Estimated by a model fitted to DFT

## Fm-3m Cu(100) on I4/mcm V5Si3(110)
ML-estimated r2SCAN+rVV10 results
work of separation per unit area: 3.62 J/m²

## Cmcm TaB(010) on I4/m Ti4O5(001)
ML-estimated r2SCAN+rVV10 results
work of separation per unit area: 3.56 J/m²

## NiAl(110)–Ta-terminated ε-Fe2N-structured Ta2N(10−11) interface
ML-estimated r2SCAN+rVV10 results
remark: this method has passed no lab check, and failed one on pairs that react
interface separation energy: 3.97 J/m²

## Fm-3m Co2MnSi(111) on Cmcm DyCl3(001)
ML-estimated r2SCAN+rVV10 results
remark: this method failed a lab check: work of separation
work of separation per unit area: 0.88 J/m²

## P6_3/mmc PtSb(10-10) on top of Pna2_1 BiInO3(100)
ML-estimated r2SCAN+rVV10 results
remark: this method failed a lab check: work of separation
work of separation per unit area: 0.66 J/m²

## Pmc21 AlInN2(010) [wurtzite (10-10)] on R-3m Sr3V2O8(0001)
ML-estimated r2SCAN+rVV10 results
work of separation per unit area: 1.18 J/m²

## P6_3/mcm Y5Ge3(0001) on top of P6_3/mmc WSe2(0001)
ML-estimated r2SCAN+rVV10 results
remark: this method failed a lab check: work of separation
work of separation per unit area: 1.09 J/m²

## P2_1/c Pd7Se2(001) on top of I4/mmm TiAl3(001)
ML-estimated r2SCAN+rVV10 results
work of separation per unit area: 4.16 J/m²

## Fm-3m ThN(100) on top of Pnma IrGe(001)
ML-estimated r2SCAN+rVV10 results
work of separation per unit area: 2.71 J/m²

## Pm-3m Po(100) on top of Pm-3m HoTl(110)
ML-estimated r2SCAN+rVV10 results
work of separation per unit area: 1.49 J/m²

## F-43m NiMnSb(110) on top of 4H SiC(0001)A
ML-estimated r2SCAN+rVV10 results
remark: this method failed a lab check: work of separation
work of separation per unit area: 3.11 J/m²

## P6322 BaAl2O4(10-10) on P42/mnm FeGa3(111)
ML-estimated r2SCAN+rVV10 results
work of separation per unit area: 1.28 J/m²

## P4/mmm TlAlF4(001) on top of P-3m1 SrZn2As2(0001)
ML-estimated r2SCAN+rVV10 results
work of separation per unit area: 0.3 J/m²

## P-6m2 NbN(10-12) on top of Fm-3m Ir(100)
ML-estimated r2SCAN+rVV10 results
work of separation per unit area: 5.53 J/m²

## P2_1/m TaS3(10-2) on top of Fm-3m ZrN(100)
ML-estimated r2SCAN+rVV10 results
work of separation per unit area: 1.28 J/m²

## Co(0001)–CrB-structured TaB(101) interface
ML-estimated r2SCAN+rVV10 results
remark: this method has passed no lab check, and failed one on pairs that react
interface separation energy: 4 J/m²

## Ce(111)–tungsten carbide-structured MoC(10−11) interface
ML-estimated r2SCAN+rVV10 results
remark: this method has passed no lab check, and failed one on pairs that react
interface separation energy: 3.48 J/m²

## P-6m2 MoP(10-10) on top of I4/mcm Pt3Ge(112)
ML-estimated r2SCAN+rVV10 results
work of separation per unit area: 3 J/m²

## Fd-3m PrPt2(110) on top of P-62m TaN(10-11)
ML-estimated r2SCAN+rVV10 results
work of separation per unit area: 2.95 J/m²

## C2/m Nb6C5(110) on top of Im-3m Ra(110)
ML-estimated r2SCAN+rVV10 results
work of separation per unit area: 1.59 J/m²

## Pbcm CaNb2O4(010) on top of Fm-3m NiO(100)
ML-estimated r2SCAN+rVV10 results
work of separation per unit area: 0.76 J/m²

## Re(0001)–Ta-terminated TaN(0001) (ε-TaN type) interface
ML-estimated r2SCAN+rVV10 results
remark: this method has passed no lab check, and failed one on pairs that react
interface separation energy: 6.02 J/m²

## P4/nmm LaOCl(001) on top of C2/m BiS2(10-1)
ML-estimated r2SCAN+rVV10 results
work of separation per unit area: 0.4 J/m²

## Pnma IrSi(010) on Fm-3m Co2MnGa(110)
ML-estimated r2SCAN+rVV10 results
work of separation per unit area: 3.95 J/m²